film of Pd(001) on SnO2-terminated BaSnO3(001); ML-r2SCAN+rVV10 (remark: this method failed a lab check); W_sep: 1.84 J/m2
Al1 Mg1 S7 Y3 in P63; ML-DFT (r2SCAN); optical dielectric constant calculated with r2SCAN: 5.97
amorphous Sb28Te72; ML-r2SCAN with HSE06's shift (remark: a learned potential made the glass; this method failed a lab check); estimated Tauc optical gap: 0.55 eV
Lu2ZnO4 in Pnma; ML-r2SCAN+U; effective mass of electrons: 0.43 m₀
MgZrF6 in Fm-3m; ML-PBE0; εs: 5.53
B1 Be4 La7 O16 in P1; ML-DFT (r2SCAN); incompressibility: 141 GPa
In2 Si1 in C2/m; ML-DFT (r2SCAN); estimated energy gap: 0.00 eV
Ta–Si–O glass (24.8 at.% Ta, 4.4 at.% Si and 70.8 at.% O); ML-r2SCAN+rVV10 (remark: a learned potential made the glass); Young's modulus: 87 GPa
Ba1 Ge1 O8 P2 in C2/m; ML-r2SCAN0; electronic part of the relative permittivity (εel): 2.64
film of TiN(001) on LiTaO3(10−10); ML-r2SCAN+rVV10 with HSE06 band edges; Ec − EF at the interface: 0.69 eV
Ca2 Ni1 Pt4 Sb3 in P-4m2; ML-DFT (r2SCAN); incompressibility: 108 GPa
monolayer ZrS2 on Ag(100); ML-r2SCAN+rVV10 with HSE06 band edges (remark: this method failed a lab check); Ec − EF at the interface: 0.31 eV
CdAg6Hg2Ge3S12 in Cmcm, Cd vacancy, in the growth that favours it most; ML-r2SCAN with HSE06 band edges (remark: further charges may be stable); midgap formation energy: 0.76 eV
Ca2Si(011)/Ge(110) heterojunction; ML-r2SCAN+rVV10 with HSE06 band edges; hole barrier from Ca2Si into Ge: -0.24 eV
monolayer SnS on IrO2(110); ML-r2SCAN+rVV10; unrelaxed interfacial cleavage energy: 2.58 J/m2
Si–Al–O glass (22.4 at.% Si, 13.1 at.% Al and 64.5 at.% O); an ML model of a learned potential; mass density: 2.36 g cm⁻³